Estimates, from a fitted model

# ML-estimated enthalpy of formation [eV atom⁻¹]; ML-estimated atomic volume [Å³ per atom]
Li4Pb2Se8Sn3Te is -0.74 25.2
Tl2Se5 is -0.15 28.2
In3MnO is -0.64 19.69
LiErFe3Br3O5 is -1.97 17.36
In3Pt2 is -0.56 19.56
TlHO2 is -0.85 11.61
VSiS3 is -0.99 18.73
germanium carbide is 0.12 11.92
NPd is 0.27 11.48
SnNi5 is -0.15 12.20
SrSe2O7 is -1.42 15.34
KCu2O2 is -1.07 14.81
BHf2F11 is -3.73 13.37
BrTbTe is -1.82 33.8
RbGaO2 is -2.14 16.41
Fe3W is 0.04 12.20
GePdI4Br4 is -0.37 35.5
Dy2Re5O13 (P-1, triclinic) is -2.27 11.94
La2EuSe6 (Cmce) is -1.82 25.6
phosphorus(V) chloride is -0.75 28.0
Sr2Ga2O5 (Ima2) is -2.70 13.77
As2S is -0.13 25.0
Co2AuBr7 is -0.50 27.8
Sr3Si4 is -0.47 26.4